Approximate values from a learned model for materials that may not exist:

[ML-r2SCAN+rVV10] TbAsSe (Pnma), (011) facet: specific surface energy = 0.88 J/m2
[ML-r²SCAN] Ga4SiAs2S (I-42m), (102) facet: specific surface energy = 0.74 J/m2